Estimated by a model fitted to DFT

With ML-predicted r2SCAN+rVV10, we obtain for P6$_{3}$/mcm Sc$_{5}$Ge$_{3}$(0001)/P4/mmm potassium tetrachloropalladate(II) (100) (remark: this method failed a lab check: work of separation) a work of separation W$_{sep}$ of 1.6 J/m².